Surrogate-model predictions

Task: estimate the ML-estimated r2SCAN+rVV10 result for a film of tetragonal TiH2(112) on orthorhombic ScGe2(001).
Answer: W_sep 1.9 J/m2

Q: What does ML-estimated r2SCAN+rVV10 give for a film of cubic Nb3Al2C(100) on tetragonal BaS3(001) (remark: this method failed a lab check: work of separation)?
A: The W_sep is 3.01 J/m2.

Q: What does ML-estimated r2SCAN+rVV10 give for a film of cubic YPd3(100) on tetragonal Sn(101)?
A: The W_sep is 2.97 J/m2.

Q: What does ML-estimated r2SCAN+rVV10 give for a film of γ′-Cu3Al(001) on TaN(10-10) (P-6m2)?
A: The W_sep is 1.64 J/m2.

Task: estimate the ML-estimated r2SCAN+rVV10 result for a film of hexagonal Ti(0001) on tetragonal AlInAs2(100) [zincblende (110)] (remark: this method failed a lab check: work of separation).
Answer: W_sep 2.61 J/m2

Task: estimate the ML-estimated r2SCAN+rVV10 result for the Re(0001)/IrO2(100) (rutile structure) interface (remark: this method has passed no lab check, and failed one on pairs that react).
Answer: W_sep 3.83 J/m2

Q: What does ML-estimated r2SCAN+rVV10 give for a film of η′-Cu6Sn5(100) on cubic CoAl(110)?
A: The W_sep is 2.52 J/m2.

Task: estimate the ML-estimated r2SCAN+rVV10 result for a film of tetragonal HfH2(101) on orthorhombic NiGe(011).
Answer: W_sep 2.05 J/m2

Task: estimate the ML-estimated r2SCAN+rVV10 result for a film of cubic YPt3(110) on rock-salt LiI(100) (remark: this method failed a lab check: work of separation).
Answer: W_sep 1.14 J/m2

Task: estimate the ML-estimated r2SCAN+rVV10 result for the Ag(001)/Ni2B(112) (CuAl2 structure) interface (remark: this method has passed no lab check, and failed one on pairs that react).
Answer: W_sep 2.58 J/m2

Task: estimate the ML-estimated r2SCAN+rVV10 result for a film of hexagonal Nb4AlC3(0001) on cubic SrPd2(100).
Answer: W_sep 3.2 J/m2

Task: estimate the ML-estimated r2SCAN+rVV10 result for the Li(110)/SrO-ended SrTiO3(001) (cubic perovskite structure) interface (remark: this method failed a lab check: a work of adhesion's change between two substrates).
Answer: W_sep 0.92 J/m2